Surrogate-model predictions

According to ML-HSE06, a nearest-neighbor pair of zinc substituting for hafnium and tungsten on the hafnium site in HfZrO4 (Pc) (an ordered alloy) (remark: shallow levels aren't counted) has a (+2/+1) level measured from the valence band maximum of 0.76 eV.